Estimates for ideal, clean interfaces

Fm-3m Co2MnAl(100) on Fm-3m Li2O(111) by estimated r²SCAN+rVV10 (remark: this method failed a lab check: work of separation) -> work of separation 0.96 J/m²
trigonal Ta2C(01-11)/trigonal Tm2O2S(0001) by estimated r²SCAN+rVV10 (remark: this method failed a lab check: work of separation) -> work of separation 2.21 J/m²
cubic HfN(100)/cubic RbI(100) by estimated r²SCAN+rVV10 (remark: this method failed a lab check: work of separation) -> work of separation 0.43 J/m²
tetragonal YB4(001)/tetragonal TaO2(110) by estimated r²SCAN+rVV10 -> work of separation 2.08 J/m²
rhombohedral CuAlO2(01-12)/orthorhombic YF3(010) by estimated r²SCAN+rVV10 -> work of separation 0.62 J/m²
rutile-type IrO2(100)/orthorhombic CaTiO3(001) by estimated r²SCAN+rVV10 (remark: this method failed a lab check: work of separation) -> work of separation 2.43 J/m²
Fm-3m Ir(111) on I-42m Cu2CdGeSe4(001) by estimated r²SCAN+rVV10 (remark: this method failed a lab check: work of separation) -> work of separation 1.51 J/m²
Mg(0001) on a tetragonal zirconia-structured ZrO2(001) substrate by estimated r²SCAN+rVV10 (remark: this method failed a lab check: a work of adhesion's change between two substrates) -> work of separation 0.98 J/m²
tetragonal Mn2Au(001)/cubic BaMoO3(100) by estimated r²SCAN+rVV10 -> work of separation 2.5 J/m²
tetragonal Zr5Te4(100)/orthorhombic ScAlN2(010) [wurtzite (10-10)] by estimated r²SCAN+rVV10 (remark: this method failed a lab check: work of separation) -> work of separation 0.71 J/m²
Sb(0001) on a HfC(110) substrate by estimated r²SCAN+rVV10 (remark: this method has passed no lab check, and failed one on pairs that react) -> work of separation 1.89 J/m²
anti-ThCr2Si2-type Gd2BiO2(101)/tetragonal YSi2(001) by estimated r²SCAN+rVV10 -> work of separation 1.06 J/m²
cubic AlAs(100)/K2NiF4-type Ba2ZrS4(001) by estimated r²SCAN+rVV10 -> work of separation 0.91 J/m²
tetragonal PdHg(110)/orthorhombic Sr2SnS4(100) by estimated r²SCAN+rVV10 (remark: this method failed a lab check: work of separation) -> work of separation 0.56 J/m²
Im-3m Li(111) on P63/mmc V2GaC(0001) by estimated r²SCAN+rVV10 -> work of separation 2.29 J/m²
orthorhombic Ir2Si(010)/tetragonal CaMoO4(001) by estimated r²SCAN+rVV10 (remark: this method failed a lab check: work of separation) -> work of separation 0.92 J/m²
Pnnm PtGe2(010) on F-43m CdTe(100) by estimated r²SCAN+rVV10 (remark: this method failed a lab check: work of separation) -> work of separation 0.63 J/m²
cubic LaB6(111)/orthorhombic Cu3Ge(100) by estimated r²SCAN+rVV10 -> work of separation 1.69 J/m²
NaCl-type InTe(110)/cubic Rb2S(110) by estimated r²SCAN+rVV10 (remark: this method failed a lab check: work of separation) -> work of separation 0.62 J/m²
tetragonal SrGa4(103)/hexagonal BN(0001) by estimated r²SCAN+rVV10 (remark: this method failed a lab check: work of separation) -> work of separation 0.27 J/m²
hexagonal Ru(10-10)/trigonal MgBe2N2(10-11) by estimated r²SCAN+rVV10 (remark: this method failed a lab check: work of separation) -> work of separation 2.06 J/m²
cubic FeNi3(111)/B2 NdZn(100) by estimated r²SCAN+rVV10 -> work of separation 3.26 J/m²
rhombohedral BaGeF6(01-12)/tetragonal Sr4As2O(001) by estimated r²SCAN+rVV10 -> work of separation 0.73 J/m²
Pt(001) on an InTaO4(−111) substrate by estimated r²SCAN+rVV10 (remark: this method failed a lab check: a work of adhesion's change between two substrates) -> work of separation 1.28 J/m²
body-centered cubic Li(110)/high-temperature hexagonal BaAl2O4(10-10) by estimated r²SCAN+rVV10 (remark: this method failed a lab check: work of separation) -> work of separation 1.76 J/m²
Fm-3m LaMg3(110) on C2/c SrAl4O7(001) by estimated r²SCAN+rVV10 (remark: this method failed a lab check: work of separation) -> work of separation 1.62 J/m²
hexagonal Hf2S(0001)/hexagonal Tm(0001) by estimated r²SCAN+rVV10 -> work of separation 3.39 J/m²
cubic Co2MnGa(100)/cubic NiAl(110) by estimated r²SCAN+rVV10 -> work of separation 4.03 J/m²
trigonal Ge2Sb2Te5(0001)/cubic perovskite RbCaF3(100) by estimated r²SCAN+rVV10 -> work of separation 0.22 J/m²
face-centered cubic Pt(111)/cubic Mg2Sn(110) by estimated r²SCAN+rVV10 (remark: this method failed a lab check: work of separation) -> work of separation 2.97 J/m²
NiAl(110) on a V-ended SrVO3(001) substrate by estimated r²SCAN+rVV10 (remark: this method has passed no lab check, and failed one on pairs that react) -> work of separation 1.49 J/m²
Mg(0001) on a MgTiO3(10−14) substrate by estimated r²SCAN+rVV10 (remark: this method failed a lab check: a work of adhesion's change between two substrates) -> work of separation 0.9 J/m²